Predictions of a model fitted to DFT

* C₈H₄CuN₄IrS₄ (P4₂/mmc), absolute temperature 300 K: ML-r2SCAN+rVV10 isotopically pure lattice thermal conductivity 1.37 W/(m K)
* Mg6Al2Ga5Ag3Ge3Te20 (P21), temperature: 300: ML-r2SCAN+rVV10 mean lattice thermal conductivity with one isotope of each element at 300 K by the Boltzmann equation in r2SCAN 1.07 W/(m K)
* In₉Al₃Te₆As₁₆ (P2₁), temperature: 300: ML-DFT (r2SCAN) mean lattice thermal conductivity with one isotope of each element at 300 K by the Boltzmann equation in r2SCAN 3.6 W/(m K)
* KTlZn2TeSe3 (P4/mbm): ML-r2SCAN+rVV10 mean lattice thermal conductivity with one isotope of each element at 300 K by the Boltzmann equation in r2SCAN 0.93 W/(m K)